film of W(110) on calcium hexaboride-structured YB6(111) / ML-r²SCAN+rVV10 (remark: this method failed a lab check) / work of separation: 3.49 J/m2
melt-quenched amorphous Ta–W–Zr–O (17.5 at.% Ta, 8 at.% W, 2.2 at.% Zr and 72.3 at.% O) / ML-r2SCAN (remark: a learned potential made the glass) / DC dielectric constant: 16.4
amorphous S33Ge7Te60 / an ML model of a learned potential / density: 4.78 g/cm3
orthorhombic Pb7CdZr4Ti4O24 in Fmm2 / ML-r2SCAN / hole effective mass mh*: 0.91 m_e
(11-20)-oriented hexagonal BP surface in P63mc, from the bulk band edges / ML-r2SCAN / valence band maximum below the vacuum level: 5.15 eV
(010)-oriented orthorhombic ReGaO surface in Cmcm / ML-r2SCAN / workfunction: 4.74 eV
amorphous Mo87Ti11Zr2 / ML-r2SCAN (remark: a learned potential made the glass) / per-atom formation energy: 0.27 eV per atom
trigonal BaMgO2 in P3121 / ML-HSE06 / high-frequency dielectric constant: 3.23
monolayer PdS2 supported on AuAl2(111) / ML-r²SCAN+rVV10 with HSE06 band edges (remark: this method failed a lab check) / n-type Schottky barrier height: 0.65 eV
monoclinic Rb3MnO5 in C2/m / ML-HSE06 / predicted energy gap: 1.73 eV
monoclinic TlNbOBr4 in C2, O interstitial (O_i) / ML-HSE06 (remark: further charges may be stable) / charge-state transition level (+/0) referenced to the VBM: 0.57 eV
monoclinic Na16PbSi7Se8S16 in Cm / ML-HSE06 / predicted energy gap: 2.12 eV